Surrogate-model predictions

ML-estimated r2SCAN+rVV10 predicts that P2/c ScTaO4(010) on P63mc ZnO(10-10) has an ideal work of separation (W_sep) of 1.9 J m-2.

ML-estimated r2SCAN+rVV10 gives Pnma Co2Si(100) on Pm-3m Ba3SnO(110) an ideal work of separation (W_sep) of 1.6 J m-2.

ML-estimated r2SCAN+rVV10 gives P63/mmc Re(10-10) on Pm-3m BaSnO3(110) (remark: this method failed a lab check: work of separation) an ideal work of separation (W_sep) of 2.4 J m-2.

ML-estimated r2SCAN+rVV10 gives hexagonal Hf₅Si₃(101̄1) on top of trigonal CaCd₂As₂(0001) (remark: this method failed a lab check: work of separation) an ideal work of separation (W_sep) of 2 J m-2.

ML-estimated r2SCAN+rVV10 predicts that cubic Sc₃InN(110) on top of orthorhombic KAuO₂(010) (remark: this method failed a lab check: work of separation) has an ideal work of separation (W_sep) of 2.7 J m-2.

ML-estimated r2SCAN+rVV10 predicts that tetragonal PdHg(101) on top of tetragonal Ba₂PbO₄(112) (remark: this method failed a lab check: work of separation) has an ideal work of separation (W_sep) of 0.8 J m-2.

ML-estimated r2SCAN+rVV10 gives A15 Cr₃Si(100) on top of cubic VN(100) an ideal work of separation (W_sep) of 2.9 J m-2.

ML-estimated r2SCAN+rVV10 predicts that TiAl(101)/ZrN(001) (rock salt structure) (remark: this method has passed no lab check, and failed one on pairs that react) has a separation work of 2.3 J m-2.